Machine-learning estimates, not calculations

Fm-3m Ac(111) on Pmmn Cu3Al(100) was studied in estimated r2SCAN+rVV10, where its work of separation equals 2.51 J/m².

a PrCd(111)/Pd3Sn(111) stack was studied in estimated r2SCAN+rVV10, where its work of separation equals 2.77 J/m².

a silicon ditelluride (01-11)/hafnium diboride (10-11) stack was studied in estimated r2SCAN+rVV10, where its work of separation equals 1.87 J/m².

Within estimated r2SCAN+rVV10, a film of hafnium(0001) on strontium molybdate(IV) (110) (remark: this method has passed no lab check, and failed one on pairs that react) is found to have a work of separation of 3.41 J/m².

Within estimated r2SCAN+rVV10, a film of beryllium(0001) on sodium fluoride (110) (remark: this method failed a lab check: a work of adhesion's change between two substrates) is found to have a work of separation of 0.54 J/m².

Within estimated r2SCAN+rVV10, Mg(0001) on B-ended YB2(0001) (aluminium diboride structure) (remark: this method has passed no lab check, and failed one on pairs that react) is found to have a work of separation of 4.22 J/m².

P4/nmm SmSF(001) on P-3m1 CaI2(0001) was studied in estimated r2SCAN+rVV10, where its work of separation equals 0.18 J/m².

a film of titanium(0001) on C49-type titanium disilicide (001) was studied in estimated r2SCAN+rVV10 (remark: this method has passed no lab check, and failed one on pairs that react), where its work of separation equals 4.1 J/m².

Within estimated r2SCAN+rVV10, P63/mmc MnBi(10-10) on P42/mnm RuIn3(101) (remark: this method failed a lab check: work of separation) is found to have a work of separation of 1.56 J/m².

R-3m Bi(01-15) on I4/mmm Bi2O2Te(103) was studied in estimated r2SCAN+rVV10 (remark: this method failed a lab check: work of separation), where its work of separation equals 0.53 J/m².

Within estimated r2SCAN+rVV10, a dicobalt silicide (001)/lithium cobalt oxide (0001) stack (remark: this method failed a lab check: work of separation) is found to have a work of separation of 0.94 J/m².

Ba(110) on TiSi2(001) (C49 structure) was studied in estimated r2SCAN+rVV10 (remark: this method has passed no lab check, and failed one on pairs that react), where its work of separation equals 1.55 J/m².

Within estimated r2SCAN+rVV10, Cmcm ZrSi2(010) on Pmmn Cu3Ge(001) is found to have a work of separation of 2.78 J/m².

Within estimated r2SCAN+rVV10, an YIr2(111)/tantalum disulfide (0001) stack is found to have a work of separation of 2.51 J/m².

Within estimated r2SCAN+rVV10, a LiPb(10-11)/RbDyO2(0001) stack (remark: this method failed a lab check: work of separation) is found to have a work of separation of 0.38 J/m².

Within estimated r2SCAN+rVV10, a Nb2Se(001)/ruthenium aluminide (100) stack is found to have a work of separation of 3.24 J/m².